# Approximate values from a learned model for materials that may not exist

ML-r2SCAN gives IrZnTl2 [#82] a shear elastic modulus of 24.9 GPa.
ML-r2SCAN gives Sr7MgRu8F48 [#1] a shear elastic modulus of 17.8 GPa.
ML-r2SCAN gives Y2ScPt7Si3 [#123] a shear elastic modulus of 70 GPa.
ML-r2SCAN gives Cs3BeZn4IrO9 [#4] a shear elastic modulus of 27.6 GPa.